Surrogate-model predictions

A complex of a Te dopant on an O site and a Ca dopant on a Hf site (Te_{O}–Ca_{Hf}) in ferroelectric orthorhombic hafnium oxide was studied in ML-predicted HSE06 (remark: shallow levels aren't counted), where its transition level above valence band (+4/+2) equals 1.44 eV.
A complex of interstitial Mn and a La dopant on an In site (Mn_{i}–La_{In}) in zinc blende indium phosphide in F-43m was studied in ML-predicted HSE06, where its binding energy (positive if they attract) (La_In(0) + Mn_i(+1) → La_In–Mn_i(+1)) equals 0.22 eV.
Within ML-predicted HSE06, a complex of interstitial F and a Be dopant on a Si site (F_{i}–Be_{Si}) in zircon (ZrSiO4) (remark: shallow levels aren't counted) is found to have a transition level above valence band (+2/+1) of 0.05 eV.
A complex of a S dopant on a N site and a Mn dopant on an Al site (S_{N}–Mn_{Al}) in wurtzite aluminum nitride was studied in ML-predicted HSE06, where its binding energy (positive if they attract) (Fermi level at mid-gap) equals 1.03 eV.
A complex of a Pt dopant on a Si site and a B dopant on a C site (Pt_{Si}–B_{C}) in 3C-silicon carbide in F-43m was studied in ML-predicted HSE06, where its binding energy (positive if they attract) (Fermi level at the conduction band's bottom) equals -0.26 eV.
Within estimated HSE06, a complex of a Sb dopant on a Si site and a S dopant on an O site (Sb_{Si}–S_{O}) in alpha-quartz silica (remark: shallow levels aren't counted) is found to have a transition level above valence band (+1/0) of 4.59 eV.
Hf on Zr's site next to P on O's site in monoclinic ZrO2 in P21/c was studied in ML-HSE06, where its binding energy (positive if they attract) (between neutral defects) equals 0 eV.
Cu migration by the interstitial mechanism in Sc2O3 in Ia-3 (bixbyite, charge +1) was studied in estimated r2SCAN, where its migration barrier equals 0.72 eV.
Vacancy-assisted diffusion of substitutional Ta on Si sites in diamond-cubic silicon (charge state -1) was studied in ML-r2SCAN, where its migration barrier equals 2.25 eV.
A complex of a Li dopant on a Be site and an In dopant on a Be site (Li_{Be}–In_{Be}) in wurtzite beryllium oxide was studied in ML-estimated HSE06 (remark: shallow levels aren't counted), where its transition level above valence band (0/-2) equals 7.86 eV.
A complex of interstitial H and a Mo dopant on a Ga site (H_{i}–Mo_{Ga}) in wurtzite gallium nitride was studied in ML-estimated HSE06, where its binding energy (positive if they attract) (Mo_Ga(+1) + H_i(-1) → Mo_Ga–H_i(0)) equals 1.46 eV.
Be on Zn's site next to a vacancy of Ga in InGaZnO4 in P2/m (an ordered alloy) was studied in estimated HSE06 (remark: shallow levels aren't counted), where its transition level below conduction band (+2/+1) equals 2.88 eV.
Mo on Zn's site next to Zr on Zn's site in zinc-blende ZnS in F-43m was studied in ML-estimated HSE06 (remark: shallow levels aren't counted), where its transition level below conduction band (+1/0) equals 1.09 eV.
Within ML-predicted HSE06, a complex of interstitial O and interstitial C (O_{i}–C_{i}) in β-silicon nitride is found to have a binding energy (positive if they attract) (between neutral defects) of 3.26 eV.
Within estimated HSE06, a complex of substitutional S and substitutional In (S_{C}–In_{C}) in diamond (carbon) (remark: shallow levels aren't counted) is found to have a transition level above valence band (+1/0) of 3.89 eV.
Within ML-estimated HSE06, a complex of a Ti dopant on a Ga site and a Ta dopant on a Ga site (Ti_{Ga}–Ta_{Ga}) in beta-gallium oxide in C2/m is found to have a binding energy (positive if they attract) (Ta_Ga(+1) + Ti_Ga(+1) → Ta_Ga–Ti_Ga(+2)) of -0.11 eV.
Sb_{i} migration in rhombohedral lanthanum aluminate (charge state -1) was studied in ML-r2SCAN, where its migration barrier equals 0.84 eV.
A complex of a Cl dopant on an O site and a Cd dopant on an Al site (Cl_{O}–Cd_{Al}) in alpha-alumina was studied in ML-HSE06 (remark: shallow levels aren't counted), where its transition level above valence band (+1/0) equals 0.8 eV.
Ta on B's site next to interstitial H in h-BN in P63/mmc was studied in ML-estimated HSE06, where its binding energy (positive if they attract) (Ta_B(+2) + H_i(+1) → Ta_B–H_i(+3)) equals -0.82 eV.
A complex of a Re dopant on a W site and a Mo dopant on a W site (Re_{W}–Mo_{W}) in 2H-tungsten diselenide was studied in surrogate HSE06 (remark: shallow levels aren't counted), where its transition level above valence band (0/-1) equals 1.44 eV.
A complex of interstitial K and interstitial H (K_{i}–H_{i}) in molybdenite (molybdenum disulfide) in P6_3/mmc was studied in estimated HSE06, where its binding energy (positive if they attract) (H_i(+1) + K_i(+1) → H_i–K_i(+2)) equals -0.24 eV.
A complex of interstitial Cl and a Lu dopant on a W site (Cl_{i}–Lu_{W}) in 2H-tungsten disulfide in P6_3/mmc was studied in surrogate HSE06 (remark: shallow levels aren't counted), where its transition level above valence band (0/-1) equals 1.37 eV.
C on La's site next to interstitial vanadium (V, which isn't a vacancy) in hexagonal La2O3 in P-3m1 was studied in ML-HSE06, where its binding energy (positive if they attract) (C_La(-3) + vanadium_i(0) → C_La–vanadium_i(-3)) equals 3.39 eV.
Within ML-predicted HSE06, a complex of a Ta dopant on a Ga site and a P dopant on an As site (Ta_{Ga}–P_{As}) in cubic gallium arsenide is found to have a binding energy (positive if they attract) (P_As(0) + Ta_Ga(+1) → P_As–Ta_Ga(+1)) of 0.07 eV.
Within estimated HSE06, a complex of a S dopant on an O site and an Al dopant on a Si site (S_{O}–Al_{Si}) in sinoite (disilicon dinitride oxide) is found to have a binding energy (positive if they attract) (between neutral defects) of 1.32 eV.
A complex of interstitial Na and a Nb dopant on a Ce site (Na_{i}–Nb_{Ce}) in cubic ceria was studied in estimated HSE06 (remark: shallow levels aren't counted), where its transition level above valence band (+1/0) equals 3.23 eV.
Within ML-HSE06, a complex of a P dopant on a Ge site and a F dopant on a Ge site (P_{Ge}–F_{Ge}) in zinc blende Si0.5Ge0.5 in F-43m (alloy in an ordered configuration) is found to have a binding energy (positive if they attract) (F_Ge(+1) + P_Ge(+1) → F_Ge–P_Ge(+2)) of 0.32 eV.
Within ML-estimated r2SCAN, vacancy-assisted diffusion of substitutional Re on Rh sites in fcc rhodium is found to have a migration barrier of 2.01 eV.
Within estimated HSE06, a complex of a Zn dopant on a Sn site and an Ag dopant on a Sn site (Zn_{Sn}–Ag_{Sn}) in α-tin monoxide in P4/nmm is found to have a binding energy (positive if they attract) (between neutral defects) of 0.3 eV.
A complex of interstitial Na and substitutional C (Na_{i}–C_{Ge}) in diamond-cubic germanium in Fd-3m was studied in ML-estimated HSE06, where its binding energy (positive if they attract) (between neutral defects) equals -0.13 eV.
Within ML-estimated HSE06, a complex of an O-site vacancy and an I dopant on an O site (V_{O}–I_{O}) in α-quartz germanium dioxide in P3_121 is found to have a binding energy (positive if they attract) (between neutral defects) of 1.11 eV.
Within ML-estimated HSE06, a complex of interstitial Mn and a Ge dopant on an In site (Mn_{i}–Ge_{In}) in bixbyite indium oxide in Ia-3 (remark: shallow levels aren't counted) is found to have a transition level above valence band (+2/+1) of 2.27 eV.